Values estimated by a neural network for materials that may not exist:

When Pd migration by the interstitial mechanism in PdW [P63/mmc] (path: the easiest) is calculated with ML-r2SCAN on a learned potential's paths, the migration energy ΔEm is 0.50 eV.
When Dy migration by the vacancy mechanism in Dy2O2(CN2) [P-3m1] (charge: 3, path: the easiest) is calculated with ML-r2SCAN on a learned potential's paths, the migration energy ΔEm is 2.86 eV.
When N migration by the vacancy mechanism in Hf3GeN [I4mm] (path: the easiest) is calculated with ML-r2SCAN on a learned potential's paths, the migration energy ΔEm is 2.98 eV.
We ran ML-HSE06 on a learned potential's paths on Cs migration by the vacancy mechanism in CsKPo [Pnma] (path: the easiest) and found that its migration energy ΔEm is 0.37 eV.
We ran ML-r2SCAN on a learned potential's paths on vacancy-mediated O self-diffusion in orthorhombic La2H3P3O9 [Pnma] (ion charge: -2, path: the easiest) and found that its migration energy ΔEm is 0.58 eV.
We ran ML-r2SCAN on a learned potential's paths on interstitial La (La_i) diffusion in triclinic Au5LaS4 [P-1] (ion charge: 1, path: the easiest) and found that its migration energy ΔEm is 1.40 eV.
We ran ML-r2SCAN on a learned potential's paths on interstitial Be (Be_i) diffusion in tetragonal BeF2 [I41/amd] (ion charge: 2, path: the easiest) and found that its migration energy ΔEm is 0.53 eV.
We ran ML-r2SCAN on a learned potential's paths on interstitial Sr (Sr_i) diffusion in orthorhombic Ti4SrO9 [Pmmn] (ion charge: 2, path: the easiest) and found that its migration energy ΔEm is 3.03 eV.
When W migration by the vacancy mechanism in CsEuW2O8 [C2/c] (charge: 2, path: the easiest) is calculated with ML-HSE06 on a learned potential's paths, the migration energy ΔEm is 2.34 eV.
When vacancy-mediated O self-diffusion in triclinic V2OCl4 [P-1] (ion charge: -2, path: the easiest) is calculated with ML-r2SCAN+U on a learned potential's paths, the migration energy ΔEm is 1.15 eV.
We ran ML-r2SCAN+U on a learned potential's paths on vacancy-mediated O self-diffusion in triclinic W3Al6O16 [P-1] (ion charge: 2, path: the easiest) and found that its migration energy ΔEm is 1.38 eV.
We ran ML-r2SCAN+rVV10 on a learned potential's paths on vacancy-mediated Y self-diffusion in trigonal Y10Te9Se6 [P31m] (ion charge: 3, path: the easiest) and found that its migration energy ΔEm is 1.41 eV.
We ran ML-r2SCAN+rVV10 on a learned potential's paths on interstitial In (In_i) diffusion in tetragonal InCuSi2P4 [I-4] (ion charge: 3, path: the easiest) and found that its migration energy ΔEm is 0.64 eV.
When vacancy-mediated Cu self-diffusion in monoclinic CuAsO3 [C2/c] (ion charge: 2, path: the easiest) is calculated with ML-r2SCAN on a learned potential's paths, the migration energy ΔEm is 0.71 eV.
We ran ML-r2SCAN+U on a learned potential's paths on vacancy-mediated O self-diffusion in cubic MoCaSr2O6 [Fm-3m] (ion charge: -2, path: the easiest) and found that its migration energy ΔEm is 0.63 eV.
We ran ML-r2SCAN on a learned potential's paths on Ag migration by the vacancy mechanism in Hf2ThSiAg8Te8S4 [I-42m] (charge: 2, path: the easiest) and found that its migration energy ΔEm is 0.37 eV.
When vacancy-mediated C self-diffusion in monoclinic C6H5O3N [P21] (ion charge: 2, path: the easiest) is calculated with ML-r2SCAN on a learned potential's paths, the migration energy ΔEm is 0.96 eV.
We ran ML-r2SCAN on a learned potential's paths on vacancy-mediated N self-diffusion in monoclinic Hf2Y2N3 [C2/m] (path: the easiest) and found that its migration energy ΔEm is 2.97 eV.
We ran ML-HSE06 on a learned potential's paths on Na migration by the interstitial mechanism in Na2CdSiO4 [I-4] (charge: 2, path: the easiest) and found that its migration energy ΔEm is 0.22 eV.
We ran ML-r2SCAN+rVV10 on a learned potential's paths on vacancy-mediated As self-diffusion in orthorhombic Sn3Co3As4 [Pbca] (path: the easiest) and found that its migration energy ΔEm is 1.30 eV.
When vacancy-mediated Hf self-diffusion in rhombohedral NbHf3C2 [R-3m] (path: the easiest) is calculated with ML-r2SCAN on a learned potential's paths, the migration energy ΔEm is 2.88 eV.
We ran ML-r2SCAN on a learned potential's paths on vacancy-mediated Ac self-diffusion in orthorhombic NbAc3O7 [C2221] (ion charge: 3, path: the easiest) and found that its migration energy ΔEm is 1.92 eV.
We ran ML-r2SCAN on a learned potential's paths on vacancy-mediated Ge self-diffusion in monoclinic La4Ge5Si2 [P2/m] (path: the easiest) and found that its migration energy ΔEm is 0.72 eV.
We ran ML-HSE06 on a learned potential's paths on vacancy-mediated O self-diffusion in monoclinic Cu3Cd2Zn3Si8O24 [P21/c] (ion charge: -2, path: the easiest) and found that its migration energy ΔEm is 0.99 eV.